Surrogate-model predictions for real and hypothetical materials (not first-principles results).

ML-r2SCAN+rVV10 run on NaHf2VSe4Cl30 (space group I-4) finished: compression modulus = 12.2 GPa
an ML model of a dielectric-dependent hybrid + spin-orbit coupling run on β-Ga0.75Al1.25O3–β-Al0.25In0.5Ga1.25O3 heterointerface, strained to β-Al0.25Ga1.75O3 (010) (remark: this method failed a lab check) finished: valence band discontinuity ΔE_v (positive if higher in β-Al1.25Ga0.75O3) = -0.23 eV
ML-r2SCAN run on a-Co41Fe26Si24B9 (remark: a learned potential made the glass) finished: ΔE_form = -0.12 eV/atom
ML-r2SCAN run on Ca12MgZn5 (space group Immm) finished: plasma energy = 2.51 eV
ML-r2SCAN with HSE06's shift run on non-crystalline Hf0.85Lu0.11Ti0.04O0.778N0.778 (remark: a learned potential made the glass; this method failed a lab check) finished: estimated E_Tauc = 3.14 eV
ML-r2SCAN+rVV10 with HSE06 band edges run on monolayer MoS2 on TiN(100) (remark: this method failed a lab check) finished: barrier height Φ_Bn = 0.13 eV
ML-r2SCAN+rVV10 run on non-crystalline 64.9Ta2O5-15.3Bi2O3-19.8SiO2 (mol%) (remark: a learned potential made the glass) finished: volumetric mass density = 7.22 g/cm3
ML-r2SCAN run on interface between NbGe2 and AlGaAs2 (110) finished: interface energy per unit area = 1.15 J/m²
ML-RPBE run on Ca6Au2Ga(111) slab (space group Fmmm) finished: carbon adsorption energy calculated with the RPBE functional = 2.85 eV
ML-r2SCAN and r2SCAN+rVV10 run on BaBeBr4 (space group Pnna) finished: electronic contribution to the dielectric constant = 3.24
ML-r2SCAN+U run on Sr4SiOsO8 (space group R32) finished: effective mass of holes = 5.3 m₀
ML-r2SCAN run on NiAu3(112) slab (space group I4/mmm) finished: workfunction = 5.08 eV